Machine-learning estimates, not calculations

{"compound": "monoclinic ZrSe3(001) on cubic SrTiO3(100)", "method": "ML-r²SCAN+rVV10", "work of separation [J/m²]": 0.46}
{"compound": "L12 NbIr3(100) on cubic V3Sb(100)", "method": "ML-r²SCAN+rVV10", "work of separation [J/m²]": 5.01}
{"compound": "hexagonal Sc2O2S(0001) on cubic CdSe(100)", "method": "ML-r²SCAN+rVV10", "work of separation [J/m²]": 0.4}
{"compound": "tetragonal InBi(001) on MAX-phase Zr2InN(10-10)", "method": "ML-r²SCAN+rVV10", "work of separation [J/m²]": 1.2}
{"compound": "tetragonal TiAl3(001) on tetragonal Mo2B(211)", "method": "ML-r²SCAN+rVV10", "work of separation [J/m²]": 4.2}
{"compound": "cubic Mo3Ge(100) on bcc Na(110)", "method": "ML-r²SCAN+rVV10", "work of separation [J/m²]": 1.54}
{"compound": "Pmmn RuB2(001) on P42/mnm SnO2(101)", "method": "ML-r²SCAN+rVV10", "remark": "this method failed a lab check: work of separation", "work of separation [J/m²]": 2.26}
{"compound": "P63/m Nb3Se4(11-20) on P4/nmm HfSiS(001)", "method": "ML-r²SCAN+rVV10", "work of separation [J/m²]": 0.52}
{"compound": "hexagonal Cd(0001) on cubic TiW(100) [bcc (100)]", "method": "ML-r²SCAN+rVV10", "work of separation [J/m²]": 2.28}
{"compound": "hexagonal HfB2(10-11) on orthorhombic V2B3(010)", "method": "ML-r²SCAN+rVV10", "work of separation [J/m²]": 4.61}
{"compound": "monoclinic Pt6Si5(001) on fcc Rh(111)", "method": "ML-r²SCAN+rVV10", "work of separation [J/m²]": 4.69}
{"compound": "Pm-3m ZrRu(100) on P63/mcm Y5Ge3(10-10)", "method": "ML-r²SCAN+rVV10", "work of separation [J/m²]": 3.71}